Compound	Space group	Case	Method	Remark	Result
scheelite-type HfGeO4(001) with a Cu3Au(111) overlayer	-	-	ML-r²SCAN+rVV10 with HSE06 band edges	-	ΦBn 1.84 eV
Ba2Nb3MoN5	P4/mmm	(111) surface	ML-r²SCAN+rVV10	-	vacuum work function 2.69 eV
non-crystalline 42.9Nb2O5·57.1TiO2	-	-	ML-r2SCAN	a learned potential made the glass	static relative permittivity 27.2
chromium titanium arsenide CrTi4As5	I4/mmm, tetragonal	-	ML-r2SCAN	-	modulus of rigidity 70 GPa
InP/GaAs0.5Sb0.5 on CdS(001)	-	-	ML-HSE06+SOC	this method failed a lab check	CBO (GaAs0.5Sb0.5 − InP) 0.21 eV
HgMoO4	P2/c	-	ML-r²SCAN+U+rVV10	-	modulus of rigidity 28.1 GPa
HgCdO2	R-3m	Cl on O's site	ML-r²SCAN with HSE06 band edges	further charges may be stable	donor level (+/0) above Ev 1.77 eV
CaLa2WO7	P21/c	-	ML-r2SCAN	-	bulk modulus B 122 GPa